Neural-network predictions for possibly hypothetical materials (not simulated directly).

C9H13N5O6 (P-1, triclinic) by ML-r2SCAN+rVV10 -> bulk modulus 18 GPa
YP3O9 (yttrium metaphosphate) (Cc, monoclinic) by ML-r²SCAN -> static dielectric constant 5.6
AlAs0.9375Sb0.0625/Cd0.8125Mg0.1875S0.875Se0.125 on MgSe(110) by ML-HSE06 + SOC (remark: this method failed a lab check) -> hole barrier from the first layer into the second 1.3 eV
Cd3SiO5 (tricadmium silicate) (P4/nmm, tetragonal), oxygen-site nitrogen by ML-HSE06 (remark: further charges may be stable) -> transition level above valence band (0/-1) 1.4 eV
Ag15In6La2Ca (I4mm, tetragonal) by ML-r²SCAN -> bulk modulus 77 GPa
RhPd2Si (Fmmm, orthorhombic) by ML-r²SCAN -> plasma frequency 3.7 eV
In2Mo3O12 (P21/c), interstitial Mo, in the growth that favours it most by ML-r2SCAN with HSE06 band edges (remark: further charges may be stable) -> formation energy with Fermi level in mid gap 3.0 eV
Hg6CrCa3SbTe10 (Pca21, orthorhombic), mercury-site cobalt by ML-HSE06 (remark: further charges may be stable) -> transition level above valence band (0/-1) 0.8 eV
SnSe (tin monoselenide) (R3m, rhombohedral) by ML-r2SCAN, over all directions -> electron effective mass 0.18 m_e
Zr3Sr5 (P42/mcm) by ML-r²SCAN -> formation energy 0.2 eV/atom
ZnSr2SbPS7 (P-1, triclinic) by ML-rev-vdW-DF2 -> predicted band gap 2.0 eV
Co4Hf4Si7 (R-3, rhombohedral) by ML-r²SCAN -> bulk modulus 190 GPa
La0.5Y0.5ScO3/PbSn0.25Ti0.75O3 on SrTiO3(001) by an ML model of a dielectric-dependent hybrid + SOC (remark: this method failed a lab check) -> electron barrier from the first layer into the second -2.9 eV
PbHf2O5 (P21/c), at 300 K by ML-r2SCAN+U -> isotopically pure lattice thermal conductivity 2.1 W/(m K)
(1 1 2)-oriented scheelite gadolinium vanadate surface, from the bulk band edges by ML-HSE06 -> ionization potential 8.3 eV
NaSbO3 (sodium antimonate) (R-3, rhombohedral) by ML-r²SCAN -> formation energy -1.8 eV/atom
GaAs0.375Sb0.625/In0.6875Al0.3125As on In0.375Ga0.625As(001) by ML-HSE06 + SOC (remark: this method failed a lab check) -> hole barrier from the first layer into the second 0.7 eV
Ta2PbO5 (P2/m, monoclinic) by ML-r2SCAN+rVV10 -> predicted band gap 0.0 eV
(0 0 1)-oriented BeHf8As2 surface (C2/m, monoclinic) by an ML model of the study of adsorption in HSE06+D4 (starting from r2SCAN's structures) -> adsorption energy of H by HSE06+D4 -1.5 eV
film of Cd on AlGaAs2 (110) by ML-r²SCAN -> interface energy 0.6 J/m²
hexagonal C (0001)/CdCN2 (01-12) stack by ML-r2SCAN+rVV10 (remark: this method failed a lab check) -> work of separation 0.3 J/m²
AgRbI2 (I4/mcm, tetragonal) by ML-r2SCAN and r2SCAN+rVV10 -> static dielectric constant 7
(1 0 0)-oriented CoKF4 surface (P4/mmm, tetragonal), from the bulk band edges by ML-HSE06 -> ionization potential 9.6 eV
NaCr3O8 (C2/m) by ML-r²SCAN (remark: without LO-TO splitting) -> highest zone-center phonon 1041 cm-1